Hf₄V₃Mn₅ (space group Amm2); ML-r2SCAN meta-GGA; plasma frequency: 1.99 eV
Cr₂MnAu₉ (space group P4/mmm); ML-r2SCAN meta-GGA; plasma frequency: 4.98 eV
Ni₄IrCo₅ (space group P3̄m1); ML-r2SCAN meta-GGA; plasma frequency: 5.71 eV
NpMn₂Ge₂ (space group P2₁/m); ML-r2SCAN meta-GGA; plasma frequency: 1.51 eV